Approximate values from a learned model for possibly hypothetical materials (not simulated directly):

We ran ML-r2SCAN on monoclinic SrAs3(110) surface (C2/m) and found that its work function is 3.79 eV.

We ran ML-r²SCAN+rVV10 with HSE06 band edges on ML phosphorene in contact with Al(110) (remark: this method failed a lab check) and found that its n-type Schottky barrier height is 0.38 eV.

When tetragonal LiAlSb4O8(110) surface (P-4b2) (from the bulk band edges) is calculated with ML-r2SCAN, the E_vac − E_VBM is 6.27 eV.

When the Hg0.625Mg0.375Se0.125Te0.875–Hg0.3125Cd0.625Mg0.0625Se0.0625Te0.9375 heterointerface (substrate: CdTe(001)) is calculated with ML-HSE06+SOC (remark: this method failed a lab check), the electron barrier from the first layer into the second layer is 0.11 eV.

We ran ML-r²SCAN+rVV10 on orthorhombic Th2PdCo3(012) surface (Fmmm) and found that its work function is 3.55 eV.

When monoclinic Na3Sr2US6 (C2/m) is calculated with ML-r²SCAN+rVV10, the hole effective mass m_p* is 21.2 m_0.

When amorphous Al52Ta27Si21 oxide is calculated with an ML model of a learned potential, the ρ_mass is 4.17 g/cm³.

When rhombohedral La2Hf2MgGa3N2 (R3m) is calculated with ML-HSE06, the estimated band gap is 0.00 eV.

When orthorhombic BaCu2O4 (Cmmm) is calculated with ML-r²SCAN+U, the bulk modulus B is 65 GPa.

When Bi2ThRh4Si4 (I4/mmm) is calculated with ML-r2SCAN, the estimated band gap is 0.00 eV.

We ran ML-r²SCAN+rVV10 with HSE06 band edges on the Mg2Si(110)/CdSnAs2(110) interface and found that its hole barrier from the film into the substrate is 0.35 eV.

When orthorhombic SrTh(AlO3)2 (Pmn2_1) is calculated with ML-HSE06, the static relative permittivity is 22.8.

We ran ML-HSE06 on F on S's site in RuOS (P-3m1) (remark: further charges may be stable) and found that its (1+/0) charge transition level above the VBM is 0.91 eV.

We ran ML-r2SCAN on hexagonal Ca(BrO4)2·3H2O(12-30) surface (P6_3/m) (from the bulk band edges) and found that its E_vac − E_VBM is 8.27 eV.

When the (110) surface of TiTa5Mn6 (Cmmm) is calculated with ML-r2SCAN, the energy of oxygen adsorption with the regularized-restored SCAN (r²SCAN) functional is -2.67 eV.

We ran ML-r²SCAN+rVV10 with HSE06 band edges on the NaTaO3(120)–Ru(0001) interface and found that its n-type Schottky barrier height is 0.53 eV.

We ran ML-r2SCAN on tetragonal IrAg2Zn5 (I4/mmm) and found that its shear modulus G is 43.7 GPa.

When amorphous silicon magnesium aluminum oxide (Mg/(Si+Mg+Al) = 0.39, Al/(Si+Mg+Al) = 0.06) is calculated with ML-r²SCAN+rVV10 (remark: a learned potential made the glass), the mass density ρ_m is 2.67 g/cm³.

When orthorhombic La2YTe3 (Pmm2) is calculated with ML-r²SCAN, quasi-harmonic to first order, the mean linear thermal expansion coefficient at room temperature from r2SCAN is 11.4 ppm/K.

We ran an ML model of the study of adsorption in HSE06+D4 (starting from r²SCAN's structures) on hexagonal Ti2GeH(10-10) surface (P6_3/mmc) and found that its HSE06+D4 adsorption energy of hydrogen is -0.26 eV.

When tetragonal Sn2Nb2O5(101) surface (P4/mmm) is calculated with ML-r²SCAN+rVV10, the work function is 3.98 eV.

When Nb3B4(011) grown on TeO2(101) is calculated with ML-r²SCAN+rVV10 (remark: this method failed a lab check), the ideal work of separation is 3.43 J m⁻².

We ran ML-r2SCAN on the (021) surface of La3Ir2Si3 (Cmcm) and found that its specific surface energy is 0.94 J m⁻².

We ran ML-r²SCAN+rVV10 with HSE06 band edges on Ni(111) on MgAl2O4(001) (spinel structure) and found that its n-type Schottky barrier height is 3.33 eV.

When β-In2O3/β-Al0.25Ga1.75O3 on β-AlIn0.25Ga0.75O3(−201) is calculated with an ML model of a dielectric-dependent hybrid+SOC (remark: this method failed a lab check), the hole barrier from the first layer into the second layer is 0.72 eV.

When a neutral F vacancy in YTiF5 (C2/c) (F-rich) is calculated with ML-r²SCAN+U, the formation energy is 6.78 eV.

We ran ML-r2SCAN on monoclinic V3Cr21O56 (P2_1) and found that its estimated band gap is 0.63 eV.

When triclinic CaLa9Cr5Ti5O30 (P1) is calculated with ML-r²SCAN+U, the E_form is -3.35 eV per atom.

When amorphous silicon calcium gallium oxide (Ca/(Si+Ca+Ga) = 0.33, Ga/(Si+Ca+Ga) = 0.29) is calculated with ML-r²SCAN+rVV10 (remark: a learned potential made the glass), the mass density ρ_m is 3.31 g/cm³.

We ran ML-r2SCAN on monoclinic SbZrZn (C2/m) and found that its E_form is -0.51 eV per atom.

When the (0001) surface plane of triclinic Cr9Sn2O15(CH3)2(BO3) (P-1) is calculated with ML-r²SCAN+U+rVV10, the E_vac − E_VBM is 5.59 eV.

When La0.5Bi0.5LuO3/LaSc0.5In0.5O3 on PbSnO3(001) is calculated with an ML model of a dielectric-dependent hybrid+SOC (remark: this method failed a lab check), the electron barrier from the first layer into the second layer is 1.64 eV.